Read every value below as a machine-learned estimate of what the stated method would give, not as a calculation or measurement. Some random noise has been added.

With exchange and correlation described by ML-estimated r²SCAN, the bulk-to-interface segregation energy for the Al interstitial located at the SiGe(001)/W boundary (remark: an idealized interface) is -2.5 eV.
Using ML-estimated r²SCAN, we find that the interfacial segregation energy (energy at the preferred interface site, taking the semiconductor interior as zero) for interstitial Ta sitting between the Y film and the Si(111) surface (remark: an idealized interface) is -1.16 eV.
Our ML-estimated r²SCAN estimate of the segregation energy (dopant energy at the best interface site minus that inside the semiconductor) for one Sc atom in an interstitial position sitting between the Hf5Ge3 film and the SiGe(110) surface (remark: an idealized interface) is -2.17 eV.
ML-estimated r²SCAN predicts the segregation energy (best interface site versus semiconductor bulk, negative values favour pile-up) for a single O interstitial at the interface that Si(001) forms with YPb2 (remark: an idealized interface) to be -1.03 eV.
The ML-estimated r²SCAN data give the energy of segregation (dopant at the optimal interface site minus dopant in the semiconductor) for Pt2Si on Si(111) with substitutional Be on the Si site at the interface (remark: an idealized interface) as -0.50 eV.
In the ML-estimated r²SCAN description of one Ru atom in an interstitial position at the boundary between Si(001) and a film of Nb (remark: an idealized interface), the minimum segregation energy (interface minus semiconductor interior, at the most favourable site) is about -2.67 eV.
In ML-estimated r²SCAN, the segregation energy (energy change on moving the dopant from inside the semiconductor to its most stable interface site) associated with an extra Zr atom between lattice sites located at the Si(001)/a-La2O3 boundary (remark: an idealized interface; a learned potential made the glass) is -0.4 eV.
The ML-estimated r²SCAN data give the interfacial segregation energy (energy at the preferred interface site, taking the semiconductor interior as zero) for the Ru_i defect at an interface site in the Mo2B/Si(001) stack (remark: an idealized interface) as -2.5 eV.
For the best-site segregation energy (interface minus semiconductor interior) for Na at an interstitial site located at the Si(001)/a-Y0.8Sr0.2O1.4 boundary (remark: an idealized interface; a learned potential made the glass), the ML-estimated r²SCAN value is -2.73 eV.
